These calculated values have been blurred a little, so none is exact.

Note on the C_N defect in sinoite (disilicon dinitride oxide): transition level ε(-1/0) measured down from the CBM with approximate DFT-HSE06 is about 3.9 eV.
Using approximate HSE06+SOC, we find that the ΔSBH for electrons for As for Si in plane 3 (site 4, with 4 Si as neighbours) at a contact of amorphous Ti0.50Si0.50 on Si, sample 17 is -0.29 eV.
Entry for the F_i-V_Ge associate in zinc blende SiGe (an ordered alloy) (remark: v_Ge–F_i(+1) can rearrange into a lower defect; v_Ge–F_i can rearrange into a lower defect): approximate DFT-HSE06 transition level ε(-1/+1) measured from the VBM = about 0.76 eV.
With approximate DFT-r2SCAN, the two-dimensional migration barrier ΔEm in the (1 0 0) plane (upper limit) for diffusion of aluminum-site yttrium via aluminum vacancies in aluminum(III) oxide (Al2O3) (C2/m, no. 12, θ-phase, q=-3) is about 3.54 eV.
Approximate DFT-r2SCAN | copper containing dissolved iridium at 750 kelvin | free energy change per solute atom on segregation from the bulk to grain boundaries | about -0.25 eV
